Calculated results with some random noise added

- baddeleyite-type HfO2, Ca substituting for Hf in the first coordination shell of the Mg_Hf substitutional defect: approximate HSE06 (remark: Ca_Hf–Mg_Hf(-4) may not be converged) binding energy (positive if they attract) (Ca_Hf(-2) + Mg_Hf(-2) → Ca_Hf–Mg_Hf(-4)) -0.58 eV
- β-Ga2O3 (C2/m), Sn at a site normally held by Ga and the O_i defect side by side: approximate HSE06 binding energy (positive if they attract) (between neutral defects) 1.53 eV